Surrogate-model predictions

Q: What does ML-estimated r2SCAN+rVV10 give for Ba(110) on CaO(001) (rock salt structure) (remark: this method failed a lab check: a work of adhesion's change between two substrates)?
A: The work of separation is 0.42 J/m².

Q: What does ML-estimated r2SCAN+rVV10 give for Pa-3 PdSb2(111) on Fd-3m Pd13Te3(111)?
A: The work of separation is 3.04 J/m².

Task: estimate the ML-estimated r2SCAN+rVV10 result for a face-centered cubic Al (110)/cubic LaMg (100) stack.
Answer: work of separation 2.45 J/m²

Q: What does ML-estimated r2SCAN+rVV10 give for a cubic HfN (100)/tetragonal BiOI (001) stack (remark: this method failed a lab check: work of separation)?
A: The work of separation is 0.82 J/m².

Task: estimate the ML-estimated r2SCAN+rVV10 result for a tetragonal Y2BiO2 (103)/t-ZrO2 (001) stack (remark: this method failed a lab check: work of separation).
Answer: work of separation 1.51 J/m²

Q: What does ML-estimated r2SCAN+rVV10 give for an anti-K2NiF4-type Ca4Bi2O (001)/cubic NaCl (110) stack?
A: The work of separation is 0.43 J/m².

Task: estimate the ML-estimated r2SCAN+rVV10 result for an orthorhombic Nb2C (100)/4H SiC (10-10) stack (remark: this method failed a lab check: work of separation).
Answer: work of separation 3.89 J/m²

Task: estimate the ML-estimated r2SCAN+rVV10 result for a body-centered cubic Nb (100)/cubic Si (100) stack (remark: this method failed a lab check: work of separation).
Answer: work of separation 4.3 J/m²

Task: estimate the ML-estimated r2SCAN+rVV10 result for a hexagonal LaGa2 (10-12)/orthorhombic MoGe2 (001) stack.
Answer: work of separation 2.47 J/m²

Q: What does ML-estimated r2SCAN+rVV10 give for a B2 TbZn (100)/hexagonal Ti2InN (0001) stack?
A: The work of separation is 3.48 J/m².

Q: What does ML-estimated r2SCAN+rVV10 give for a tetragonal MoSi2 (001)/cubic SiC2N4 (110) stack (remark: this method failed a lab check: work of separation)?
A: The work of separation is 0.98 J/m².

Q: What does ML-estimated r2SCAN+rVV10 give for Ni (111) on top of Nb2O5 (110) (remark: this method failed a lab check: a work of adhesion's change between two substrates)?
A: The work of separation is 1.3 J/m².

Task: estimate the ML-estimated r2SCAN+rVV10 result for a cubic RuAl (110)/rhombohedral MgPdF6 (0001) stack (remark: this method failed a lab check: work of separation).
Answer: work of separation 3.58 J/m²

Task: estimate the ML-estimated r2SCAN+rVV10 result for a B2 TbZn (110)/M-LiTa3O8 (110) stack (remark: this method failed a lab check: work of separation).
Answer: work of separation 2.01 J/m²

Task: estimate the ML-estimated r2SCAN+rVV10 result for a hexagonal WSe2 (0001)/trigonal Sm2O2S (0001) stack.
Answer: work of separation 0.37 J/m²

Q: What does ML-estimated r2SCAN+rVV10 give for a cubic ZrOS (100)/rhombohedral CuAlO2 (01-12) stack?
A: The work of separation is 1.49 J/m².

Q: What does ML-estimated r2SCAN+rVV10 give for a hexagonal Mg (0001)/orthorhombic ZnAs (010) stack (remark: this method failed a lab check: work of separation)?
A: The work of separation is 1.25 J/m².

Task: estimate the ML-estimated r2SCAN+rVV10 result for a hexagonal NbSe2 (0001)/cubic NiMnSb (111) stack.
Answer: work of separation 1.69 J/m²

Q: What does ML-estimated r2SCAN+rVV10 give for Pb (001) on top of YSi (010) (remark: this method has passed no lab check, and failed one on pairs that react)?
A: The work of separation is 1.3 J/m².

Task: estimate the ML-estimated r2SCAN+rVV10 result for a cubic SrZrO3 (110)/cubic InAs (110) stack.
Answer: work of separation 1.22 J/m²

Task: estimate the ML-estimated r2SCAN+rVV10 result for a cubic YH2 (111)/TiSi2 (001) [Fddd] stack.
Answer: work of separation 2.02 J/m²

Q: What does ML-estimated r2SCAN+rVV10 give for a monoclinic TaSe3 (001)/L12 NbRh3 (111) stack?
A: The work of separation is 2.19 J/m².

Q: What does ML-estimated r2SCAN+rVV10 give for R-3m NaErS2(0001) on P63mc CdSe(11-20)?
A: The work of separation is 0.31 J/m².

Task: estimate the ML-estimated r2SCAN+rVV10 result for Pmmn TaNi3(010) on P-6m2 ZrTe(10-10).
Answer: work of separation 2.16 J/m²

Task: estimate the ML-estimated r2SCAN+rVV10 result for F-43m GaP(110) on Pmmm KAuO2(011).
Answer: work of separation 0.75 J/m²

Q: What does ML-estimated r2SCAN+rVV10 give for Fm-3m SrF2(111) on I4/mmm Ba2ZnN2(101)?
A: The work of separation is 0.29 J/m².

Q: What does ML-estimated r2SCAN+rVV10 give for a B1 NdSb (100)/body-centered tetragonal Pa (101) stack?
A: The work of separation is 2 J/m².

Q: What does ML-estimated r2SCAN+rVV10 give for a CsCl-type HoRh (110)/orthorhombic perovskite SrNbO3 (100) stack?
A: The work of separation is 2.46 J/m².

Q: What does ML-estimated r2SCAN+rVV10 give for an antifluorite Rh2P (111)/tetragonal Ca4As2O (101) stack (remark: this method failed a lab check: work of separation)?
A: The work of separation is 1.55 J/m².

Q: What does ML-estimated r2SCAN+rVV10 give for a cubic PdCu3 (110)/hexagonal LaCu2 (0001) stack?
A: The work of separation is 3.5 J/m².

Q: What does ML-estimated r2SCAN+rVV10 give for a tetragonal BaNb4O6 (001)/cubic YSb (100) stack?
A: The work of separation is 1.45 J/m².

Task: estimate the ML-estimated r2SCAN+rVV10 result for a MgCu2-type ZrW2 (111)/Fe2P-type Pd2Si (11-21) stack.
Answer: work of separation 4.4 J/m²